Estimates, from a fitted model

For each compound: ML-estimated band-gap energy [eV]; ML-estimated thermal conductivity [W/(m K)]; ML-estimated bulk modulus [GPa]; ML-estimated static dielectric constant; ML-estimated shear modulus [GPa]
Mn0.1Hg0.9Te [F-43m] 0.40 0.78 42.3 20.8 13.8
Ag<sub>2</sub>PbS<sub>3</sub>Te<sub>3</sub> 0.97 0.77 34.1 26.7 12.7
Li<sub>0.5</sub>Ge<sub>0.2</sub>Sn<sub>0.8</sub>Ba<sub>1.75</sub>S<sub>4</sub> 2.68 0.8 37.4 12.4 19.9
KLaS<sub>4</sub>Si 3.86 1.2 27.2 11.0 15.0
GeNaSe<sub>4</sub>Sm 2.15 1.0 29.9 12.6 14.9
CrMg<sub>0.6</sub>Ba<sub>0.4</sub>O<sub>4</sub> [P2<sub>1</sub>/c, #14] 2.35 3.0 52 8.0 28.0
GdAl<sub>2.76</sub>In<sub>0.24</sub>B<sub>4</sub>O<sub>12</sub> 6.75 6.2 184 9.9 85
In<sub>2</sub>SiAg<sub>2</sub>Se<sub>1.2</sub>S<sub>4.8</sub> 2.26 0.59 39.1 10.1 17.2
InK<sub>3</sub>S<sub>3</sub> 3.10 1.2 21.7 8.0 9.7
Ca<sub>2.25</sub>Sr<sub>0.75</sub>Ru<sub>2</sub>O<sub>7</sub> [Cmc2<sub>1</sub>, #36] 0.38 2.4 163 20.4 58
VP0.2As0.8O5 2.48 4.0 60 11.8 43.9
EuGeSe<sub>4</sub>Zn 2.15 1.2 38.3 11.1 19.4
H<sub>0.015</sub>F<sub>0.035</sub>CdAs<sub>2</sub> 1.07 1.6 43.3 17.6 19.9
KRbSe<sub>13</sub>Tl<sub>8</sub> 1.19 0.34 21.3 21.3 9.4
AsHoO<sub>6</sub>Zn<sub>2</sub> 4.23 2.9 121 11.8 51
InSb<sub>0.62</sub>As<sub>0.38</sub> 0.11 6.9 52 16.0 24.6